Machine-learning estimates, not calculations

Formula & Space group & Case & Theory & Remark & Result \\
\hline
β-Ga2O3 & - & Hf_Ga-Mo_Ga complex & surrogate HSE06 & shallow levels aren't counted & depth of the +3/+2 level below the CBM 2.49 eV \\
polar orthorhombic HfO2 & - & Si_O substitution next to an extra, interstitial oxygen atom & ML-HSE06 & shallow levels aren't counted & distance of the -2/-4 level below the conduction band 2.07 eV \\
beta-SiC & - & Cl on C's site next to Ga on C's site & ML-HSE06 & shallow levels aren't counted & transition level below conduction band (+2/+1) 0.44 eV \\
HfZrO4 & Pc & Mn on Zr's site next to Ta on Hf's site, an ordered alloy & ML-estimated HSE06 & shallow levels aren't counted & transition level below conduction band (-2/-3) 0.65 eV \\
zinc-blende InP & F-43m & one W atom in place of a host In atom directly beside Ga at a site normally held by P & surrogate HSE06 & shallow levels aren't counted & charge transition level (0/-1) below the conduction band minimum 0.11 eV \\
wurtzite GaN & P63mc & P-on-Ga substitution with a single Nb atom replacing Ga as its nearest neighbour & estimated HSE06 & shallow levels aren't counted & transition level below conduction band (+2/+1) 0.47 eV \\
2H-WSe2 & - & La on W's site next to interstitial Na & estimated HSE06 & shallow levels aren't counted & transition level below conduction band (0/-1) 0.76 eV \\